Machine-learning estimates, not calculations

Within surrogate HSE06 hybrid DFT, Cd on Ga's site next to interstitial Cr in wurtzite GaN (space group P63mc) (remark: shallow levels aren't counted) is found to have a transition level above valence band (+2/+1) of 1.14 eV. Within ML-predicted HSE06 hybrid DFT, Y on Ga's site next to Zr on Ga's site in beta-Ga2O3 (space group C2/m) is found to have a binding energy (positive if they attract) (Y_Ga(0) + Zr_Ga(+1) → Y_Ga–Zr_Ga(+1)) of 0.07 eV. The S(O)–F(i) complex in baddeleyite (ZrO2) was studied in ML-predicted HSE06 hybrid DFT (remark: shallow levels aren't counted), where its transition level above valence band (+1/-1) equals 2.6 eV. Within ML-predicted HSE06 hybrid DFT, the Ge(Si)–Pt(C) complex in 4H-SiC (space group P63mc) (remark: shallow levels aren't counted) is found to have a transition level above valence band (+1/0) of 1.53 eV. Ru(i) diffusion in HfO2 (space group Pca21) (polar orthorhombic, +4 charge state) was studied in ML-r2SCAN meta-GGA, where its migration barrier equals 2.78 eV. The Lu(Hf)–Va(O) complex in HfZrO4 (space group Pc) (atomically ordered alloy) was studied in ML-predicted HSE06 hybrid DFT, where its binding energy (positive if they attract) (Lu_Hf(-1) + v_O(0) → Lu_Hf–v_O(-1)) equals 0.01 eV. Li on Al's site next to interstitial F in alpha-Al2O3 (space group R-3c) was studied in surrogate HSE06 hybrid DFT, where its binding energy (positive if they attract) (Fermi level at mid-gap) equals -0.47 eV. Within ML-HSE06 hybrid DFT, the Al(Si)–N(O) complex in α-quartz SiO2 is found to have a binding energy (positive if they attract) (between neutral defects) of 1.55 eV.